Surrogate-model predictions

| Formula | Symmetry | System | Method | Neutral complex dissociation energy [eV] |
|---|---|---|---|---|
| diamond cubic Si | Fd-3m | Cl interstitial directly beside an extra Na atom between lattice sites | estimated HSE06 | 0.6 |